Surrogate-model predictions

Task: estimate the estimated r2SCAN+rVV10 result for the rock salt-type LiF(110)/Be(0001) interface (remark: this method failed a lab check: a work of adhesion's change between two substrates).
Answer: work of separation (WoS) 0.55 J/m2

Task: estimate the estimated r2SCAN+rVV10 result for rhombohedral PdCoO$_{2}$(01$\bar{1}$5)/cubic LiH(100) (remark: this method failed a lab check: work of separation).
Answer: work of interfacial separation 1.96 J/m2

Q: What does estimated r2SCAN+rVV10 give for rhombohedral RbHoS$_{2}$(0001)/orthorhombic K$_{2}$PtS$_{2}$(011)?
A: The work of interfacial separation is 0.51 J/m2.

Task: estimate the estimated r2SCAN+rVV10 result for hexagonal Ru$_{2}$B$_{3}$(10$\bar{1}$0)/monoclinic AlWO$_{4}$(20$\bar{1}$) (remark: this method failed a lab check: work of separation).
Answer: work of interfacial separation 1.97 J/m2

Task: estimate the estimated r2SCAN+rVV10 result for R-3m KNdS2(0001) on P-3m1 Nd2O2Se(0001).
Answer: work of interfacial separation 0.36 J/m2

Task: estimate the estimated r2SCAN+rVV10 result for Cmcm Fe3Al2Si4(010) on Pm-3m YZn(110).
Answer: work of interfacial separation 3.15 J/m2

Q: What does estimated r2SCAN+rVV10 give for orthorhombic ZrSi$_{2}$(010)/cubic Si(110) (remark: this method failed a lab check: work of separation)?
A: The work of interfacial separation is 2.87 J/m2.

Task: estimate the estimated r2SCAN+rVV10 result for tetragonal BaSrTi$_{2}$O$_{6}$(110) [perovskite (100)]/tetragonal LaSF(001).
Answer: work of interfacial separation 1.07 J/m2

Task: estimate the estimated r2SCAN+rVV10 result for tetragonal Sn(110)/hexagonal PtSn(10$\bar{1}$1).
Answer: work of interfacial separation 2.2 J/m2

Q: What does estimated r2SCAN+rVV10 give for cubic MgO(100)/tetragonal Rb$_{2}$HgO$_{2}$(001)?
A: The work of interfacial separation is 0.37 J/m2.

Task: estimate the estimated r2SCAN+rVV10 result for orthorhombic PdGe(011)/cubic Fe(110).
Answer: work of interfacial separation 2.89 J/m2

Q: What does estimated r2SCAN+rVV10 give for P-3m1 Sc2C(10-10) on P4/mmm CoPt(100)?
A: The work of interfacial separation is 3.42 J/m2.

Q: What does estimated r2SCAN+rVV10 give for orthorhombic CaTi$_{2}$O$_{4}$(021)/tetragonal Ti$_{2}$N(210)?
A: The work of interfacial separation is 3.77 J/m2.

Q: What does estimated r2SCAN+rVV10 give for cubic VIr$_{3}$(100)/cubic FeNi$_{3}$(100)?
A: The work of interfacial separation is 5.72 J/m2.

Task: estimate the estimated r2SCAN+rVV10 result for hexagonal Ru$_{7}$B$_{3}$(11$\bar{2}$0)/trigonal Co$_{2}$AlSi$_{2}$(11$\bar{2}$0).
Answer: work of interfacial separation 4.5 J/m2

Task: estimate the estimated r2SCAN+rVV10 result for cubic YZn(100)/orthorhombic BaH$_{2}$(001) (remark: this method failed a lab check: work of separation).
Answer: work of interfacial separation 1.16 J/m2